Output of a DFT surrogate for real and hypothetical materials (not calculations):

| compound | symmetry | case | method | remark | result |
|---|---|---|---|---|---|
| triclinic MgMn6O24P6 | #1 | - | ML-r2SCAN+U | - | bulk modulus 98 GPa |
| Fe in Ag at 800 K | - | - | ML-r²SCAN | - | free energy of segregation to grain boundaries -0.10 eV |
| HfB2 on top of Ga2AsP(001) | - | - | ML-r²SCAN | - | interface energy 1.69 J/m² |
| amorphous Ga16Ge37S47 | - | - | ML-r2SCAN+rVV10 | a learned potential made the glass | density 3.83 g/cm³ |
| amorphous Zr0.88Mg0.12O1.88 | - | - | ML-r2SCAN with HSE06's shift | a learned potential made the glass; this method failed a lab check | estimated Tauc gap 5.13 eV |
| cubic CsPbCl3(100) with an antiferroelectric PbZrO3(100) overlayer | - | - | ML-r2SCAN+rVV10 | this method failed a lab check | work of separation 0.61 J/m² |
| trigonal CuTe2Y | #156 | - | ML-HSE06 | - | estimated band gap 1.18 eV |
| rock salt-type CaO(110) covered by Pd(001) | - | - | ML-r2SCAN+rVV10 with HSE06 band edges | - | electron barrier 2.76 eV |
| amorphous SiZrOxNy (Si:Zr = 74:26, O:N = 48:52) | - | - | ML-r2SCAN+rVV10 | a learned potential made the glass | formation energy -2.07 eV/atom |
| amorphous La0.44Si0.31Al0.25O1.655 | - | - | ML-r2SCAN+rVV10 | a learned potential made the glass | density 4.56 g/cm³ |
| rhombohedral perovskite PrAlO3(11-20) with an orthorhombic Hf3AlN(021) overlayer, coincidence cell 2 | - | - | ML-r2SCAN+rVV10 | this method failed a lab check | work of separation 2.17 J/m² |
| SnS2 monolayer/ZrSiTe interface | - | - | ML-r2SCAN+rVV10 with HSE06 band edges | this method failed a lab check | electron barrier 0.30 eV |
| PdGaOsAsTe2 | P21/c | - | ML-HSE06 | - | estimated band gap 0.56 eV |
| trigonal AlBa2BiO6(0001) surface | #164 | from the bulk band edges | ML-HSE06 | - | ionization potential 5.42 eV |
| orthorhombic Ag5Si4Sr2 | #69 | - | ML-r²SCAN | - | formation energy -0.19 eV per atom |
| AuBi2 | P-3m1 | (10-11) surface | ML-r²SCAN | - | work function 4.19 eV |